Compound; Symmetry; Case; Functional; Close anti-site pair energy [eV]
In7BN8; P2_1/m, no. 11; In–B antisite pair, charge: 0; ML-DFT (r2SCAN); -0.40
Cu3ZnNb2O9; P-3m1, no. 164; Nb–Zn antisite pair, charge: 0; ML-DFT (r2SCAN); 0.67
CaYGa2; P4/mmm, no. 123; Ga–Y antisite pair, charge: 0; ML-DFT (r2SCAN); 2.19
YZr13AlIn3Rh; Imm2, no. 44; Al–Zr antisite pair, charge: 0; ML-DFT (r2SCAN); 0.39
SrS; R-3m, no. 166; Sr–S antisite pair, charge: 0; ML-r2SCAN+rVV10; 10.45
Cs4Te3SeS2; P-1, no. 2; Cs–Se antisite pair, charge: 0; ML-DFT (r2SCAN); 1.96
InMo4Se8; F-43m, no. 216; In–Mo antisite pair, charge: 0; ML-DFT (r2SCAN); 3.20
Ba2Sr3Bi10Te20; C2/m; Bi and Sr on each other's sites, charge: 0; ML-DFT (r2SCAN); 0.13